Surrogate-model predictions

According to ML-predicted hybrid DFT (HSE06), a K dopant on a Ga site adjacent to interstitial H in GaN (gallium nitride) has a binding energy (positive if they attract) (K_Ga(0) + H_i(+1) → K_Ga–H_i(+1)) of 1.43 eV.

At the ML-estimated hybrid DFT (HSE06) level, a Ta dopant on an Al site adjacent to interstitial vanadium in sapphire (alumina) shows a binding energy (positive if they attract) (between neutral defects) of 1.89 eV.